A fitted model's guesses for materials that may not exist.

[ML-r2SCAN+rVV10] Hg5TeS4 in P3m1, (11-20) surface: surface energy = 0.26 J/m²
[ML-DFT-r2SCAN] monoclinic Sb1 Sc8 Te3 in Pm, (102) surface: surface energy = 0.93 J/m²
[ML-r2SCAN with HSE06's shift] non-crystalline Nb₂O₅-BaO-B₂O₃ (molar ratio 37.2:54:8.8) (remark: a learned potential made the glass; this method failed a lab check): predicted Tauc gap = 4.69 eV
[ML-r2SCAN with HSE06's shift] amorphous Si63Y27Ca10 oxynitride with 9% N (remark: a learned potential made the glass; this method failed a lab check): predicted Tauc gap = 5.72 eV
[an ML model of the study of adsorption in HSE06 (starting from r2SCAN's structures)] tetragonal Ir2 Ni1 Ta1 in P4/mmm, (001) surface: adsorption energy of H by HSE06 = -0.86 eV
[ML-r2SCAN with HSE06 band edges] CaCu2O4 in I41/a, interstitial H (remark: further charges may be stable): transition level above valence band (+1/0) = 1.89 eV
[ML-DFT-r2SCAN] orthorhombic Ca3 Mo2 N6 in Imm2: hole mass = 1.43 m_e
[ML-DFT-r2SCAN] non-crystalline B₂O₃-MgO-Al₂O₃ (molar ratio 34.1:48.5:17.4) (remark: a learned potential made the glass): static dielectric constant = 6.61
[ML-HSE06 with spin–orbit coupling] AlInN (Al fraction 0.75)/AlGaN (Al fraction 0.5625), (0001) orientation, at the in-plane lattice constant of AlN (remark: this method failed a lab check): electron barrier from the first layer into the second = 0.72 eV
[ML-DFT-r2SCAN] orthorhombic Ni4 S1 Se3 in Pmn2₁, (110) surface: surface energy = 0.44 J/m²
[ML-r2SCAN+rVV10 with HSE06 band edges] Pnma Nb2C(100) on P4/nmm LaOF(001) (remark: this method failed a lab check): electron barrier = 2.38 eV
[ML-r2SCAN with HSE06 band edges] orthorhombic O6 Sn1 Ti2 in Pbcn, Oᵢ, at the defect's most favorable μ limit (remark: further charges may be stable): formation energy with Fermi level in mid gap = 3.37 eV
[ML-DFT-r2SCAN] orthorhombic Ag4 Ge1 Sn3 in Pmm2: shear modulus = 18.8 GPa
[ML-r2SCAN+rVV10] non-crystalline Hf₀.₅₇La₀.₄₃O₁.₄₆N₀.₂₂ (remark: a learned potential made the glass): formation energy = -3.48 eV/atom
[an ML model of a dielectric-dependent hybrid with spin–orbit coupling] CaTiO₃/YAlO₃, (001) orientation, at the in-plane lattice constant of LaAlO₃ (remark: this method failed a lab check): electron barrier from the first layer into the second = 3.02 eV
[ML-RPBE] orthorhombic Fe3 N1 Pt1 in Pmma, (201) surface: adsorption energy of O by RPBE = -0.20 eV
[ML-r2SCAN with HSE06's shift] non-crystalline Nb₂O₅-doped Ta₂O₅ (15 mol% Nb₂O₅) (remark: a learned potential made the glass; this method failed a lab check): predicted Tauc gap = 4.48 eV
[ML-HSEsol] LiZnGaAs2 in P-4m2 (remark: without LO-TO splitting): highest zone-center phonon = 370 cm⁻¹
[ML-DD-RSH-CAM] CoAlON in Pmc21, Co vacancy (remark: further charges may be stable): transition level above valence band (0/-1) = 2.22 eV
[ML-DFT-r2SCAN] GaP(110) contacted by NbH₂: interface energy = 0.94 J/m²
[ML-DFT-r2SCAN] hexagonal titanium in P6₃/mmc, isolated Ge impurity: heat of solution from its element = -1.35 eV
[ML-DFT-r2SCAN] Cd2ZnBr6 in P-31m: bulk modulus = 15.8 GPa
[ML-r2SCAN with HSE06 band edges] orthorhombic gallium niobate in Cmcm, V_O, at the defect's most favorable μ limit (remark: further charges may be stable): formation energy with Fermi level in mid gap = 1.48 eV
[ML-DD-r2SCANH with spin-orbit coupling] Y2Be2Ge2O9 in Fd-3m: predicted band gap = 7.09 eV